formula	symmetry	case	functional	remark	result
CoNi$_3$	#139	-	ML-PBEsol	-	resistivity at 300 K 2.10 μΩ cm
InAlSnO5	Pbam	-	ML-r²SCAN	-	static permittivity 10.8
Cd$_3$ZnTe$_4$	#121	temperature: 300	ML-r²SCAN	-	mean lattice thermal conductivity with one isotope of each element at 300 K by the Boltzmann equation in r2SCAN 4.7 W/(m K)
single-layer hafnium diselenide/zirconium silicon sulfide	-	-	ML-r²SCAN+rVV10 with HSE06 band edges	this method failed a lab check	electron barrier 0.28 eV
InAlSb (In fraction 0.8125)/In$_{0.25}$Al$_{0.3125}$Ga$_{0.4375}$As$_{0.25}$Sb$_{0.75}$, (001) orientation, at the in-plane lattice constant of InAs	-	-	ML-HSE06 + SOC	this method failed a lab check	hole barrier from the first layer into the second 0.40 eV
NaFeS2	I-42d	(101) surface	ML-r²SCAN	-	surface energy 0.50 J/m²
amorphous SiO$_2$/HfO$_2$ interface modified by an oxide layer of 75 at.% Po and 25 at.% Ti on a cation basis	-	-	ML-r²SCAN	a learned potential made the glass; this method failed a lab check; the HfO2 is largely crystalline	threshold shift -0.826 V
Bi$_2$Po$_2$Te(3 0 1) surface	#62	-	ML-r²SCAN+rVV10	-	surface energy 0.31 J/m²
Li$_3$W$_2$N$_5$	#3	temperature: 300 K	ML-r²SCAN+rVV10	-	isotopically pure lattice thermal conductivity 11.3 W/(m K)
SrY$_3$GaS$_3$(1 1 1) surface	#221	-	ML-r²SCAN+D4	-	work function 3.04 eV
Si6PH3	Cmc21	-	ML-HSEsol	-	electronic permittivity 7.68
LaNb$_3$O$_6$	#193	-	ML-r²SCAN	-	energy of formation -2.98 eV per atom
MgSn$_2$O$_3$	#62	manganese substitutional on tin, at the chemical potential limit most favorable to the defect	ML-r²SCAN with HSE06 band edges	further charges may be stable	formation energy with Fermi level in mid gap 0.88 eV
amorphous In80K20 oxide	-	-	ML-r²SCAN+rVV10	a learned potential made the glass	Young's modulus 81 GPa
2L-V$_2$NiTe$_6$	-	-	ML-r²SCAN+rVV10	this method failed a lab check	work of separation 0.377 J/m²
Ba$_2$SnSe$_2$S$_2$	#11	temperature: 300 K	ML-r²SCAN+rVV10	-	isotopically pure lattice thermal conductivity 0.72 W/(m K)
Sr2CePtO6	Fm-3m	(110) surface, from the bulk band edges	ML-r²SCAN	-	ionization potential 5.75 eV
NiAl2Se4	R-3m	-	ML-HSE06	-	estimated band gap 1.99 eV
(NO$_2$)AsF$_6$	#12	carbon substitutional on nitrogen	an ML model of the study of a defect (r²SCAN+rVV10, against HSE06's band edges, with one trapped carrier's self-interaction removed)	further charges may be stable	defect's formation energy in mid-gap, under the growth that favours it 3.06 eV
hexagonal copper(II) sulfide (0001) deposited on rhombohedral thallium bismuth sulfide (0001)	-	-	ML-r²SCAN+rVV10 with HSE06 band edges	this method failed a lab check	electron barrier -0.46 eV
VPd$_9$Bi$_2$	#123	-	ML-r²SCAN	-	plasma frequency 2.53 eV
CaH2P2O7	C2/c	Li on Ca's site	ML-r²SCAN with HSE06 band edges	further charges may be stable	transition level above valence band (0/-1) 2.46 eV
FeHf(AsO$_4$)$_2$	#119	-	ML-r²SCAN+U and HSE06	-	electronic permittivity 3.56
amorphous Hf70W17Ti13 oxide	-	-	ML-r²SCAN with HSE06's shift	a learned potential made the glass; this method failed a lab check	estimated Tauc gap 4.10 eV